Formula	Theory	Remark	VBM of the film relative to the substrate [eV]
cubic SrTiO3(100) covered by rhombohedral BaTiF6(10-10)	ML-r2SCAN+rVV10 with HSE06 band edges	-	-3.35
cubic antiperovskite K3OI(100) covered by cubic ZnS(110)	ML-r2SCAN+rVV10 with HSE06 band edges	-	-1.19
cubic SrTe(100) covered by monoclinic InNbO4(110)	ML-r2SCAN+rVV10 with HSE06 band edges	-	-3.09
orthorhombic Si2N2O(100) covered by rhombohedral NaHF2(11-20)	ML-r2SCAN+rVV10 with HSE06 band edges	-	-2.07
P63/mmc TlInS2(0001) on Pnma SrV2O6(001)	ML-r2SCAN+rVV10 with HSE06 band edges	-	3.63
cubic Ca3SnO(100) covered by trigonal SiO2(01-11)	ML-r2SCAN+rVV10 with HSE06 band edges	-	-6.28
β-Mg2Si(110) covered by orthorhombic BaMgF4(010)	ML-r2SCAN+rVV10 with HSE06 band edges	-	-7.10
orthorhombic Zn2SnO4(001) [spinel (100)] covered by monoclinic Al2O3(100)	ML-r2SCAN+rVV10 with HSE06 band edges	-	-0.65
orthorhombic Sr3As4(010) covered by wurtzite-derived Zn2PN3(100)	ML-r2SCAN+rVV10 with HSE06 band edges	-	-1.33
cubic InP(110) covered by zircon-type NbBO4(100)	ML-r2SCAN+rVV10 with HSE06 band edges	-	-2.82
tetragonal BaO2(110) covered by rhombohedral RbSmS2(10-14), lattice match 2	ML-r2SCAN+rVV10 with HSE06 band edges	4f levels left out	0.85
rhombohedral CaCN2(01-12) covered by rhombohedral NaLuS2(10-14)	ML-r2SCAN+rVV10 with HSE06 band edges	-	0.52
cubic SrTiO3(100) covered by orthorhombic ZrGeTe4(010), lattice match 4	ML-r2SCAN+rVV10 with HSE06 band edges	-	2.07
P212121 Ag2SiO3(001) on C2/m AlNbO4(110)	ML-r2SCAN+rVV10 with HSE06 band edges	-	1.35
trigonal SiO2(01-11) covered by orthorhombic Sr2PdO3(001), lattice match 3	ML-r2SCAN+rVV10 with HSE06 band edges	-	3.16
orthorhombic TcP3(100) covered by hexagonal MoTe2(0001)	ML-r2SCAN+rVV10 with HSE06 band edges	-	0.07
tetragonal BiOF(001) covered by orthorhombic perovskite CaMnO3(010)	ML-r2SCAN+rVV10 with HSE06 band edges	-	0.41
monoclinic Mg3P2O8(011) covered by tetragonal CdGeAs2(110)	ML-r2SCAN+rVV10 with HSE06 band edges	-	3.93
orthorhombic Ag3PS4(100) covered by scheelite HfGeO4(001)	ML-r2SCAN+rVV10 with HSE06 band edges	-	-2.66
CaSn2O5(10-1) [P-1] covered by monoclinic Te2O5(001)	ML-r2SCAN+rVV10 with HSE06 band edges	-	-0.33
Pnma GeSe(100) on Fm-3m BaSe(100), fit 2	ML-r2SCAN+rVV10 with HSE06 band edges	-	0.74
orthorhombic Sr3P4(010) covered by monoclinic Gd3BiO3(100)	ML-r2SCAN+rVV10 with HSE06 band edges	4f levels left out	1.53
hexagonal BaNiO3(11-20) covered by orthorhombic RuGa2(001)	ML-r2SCAN+rVV10 with HSE06 band edges	-	2.88
P-3m1 CaZn2As2(0001) on Fm-3m PbS(100)	ML-r2SCAN+rVV10 with HSE06 band edges	-	0.53
rhombohedral Sb2Te2Se(0001) covered by monoclinic ZnSiO3(110)	ML-r2SCAN+rVV10 with HSE06 band edges	-	-3.85
cubic GeTe(100) covered by trigonal CaI2(0001)	ML-r2SCAN+rVV10 with HSE06 band edges	-	-2.64
cubic PbS(100) covered by palmierite-type Ba3V2O8(0001)	ML-r2SCAN+rVV10 with HSE06 band edges	-	-2.76
cubic BeSe(110) covered by trigonal GeO2(10-11)	ML-r2SCAN+rVV10 with HSE06 band edges	-	-2.86
Pnma PbCl2(001) on R-3m SnSb2Te4(0001)	ML-r2SCAN+rVV10 with HSE06 band edges	-	-2.46
R-3m KTbS2(10-14) on F-43m BeSe(100)	ML-r2SCAN+rVV10 with HSE06 band edges	4f levels left out	-1.06
cubic AlSb(110) covered by quartz-type AlAsO4(01-12)	ML-r2SCAN+rVV10 with HSE06 band edges	-	-4.13
cubic Mg2Ge(111) covered by B3 BeTe(110)	ML-r2SCAN+rVV10 with HSE06 band edges	-	-1.43